# Values estimated by a neural network for known or invented materials (not simulated directly)

Within ML-r²SCAN+U, HfZr2Mn3Te2O16 (Cm) is found to have a splitting between the top valence band and the next same-spin band of 0.24 eV.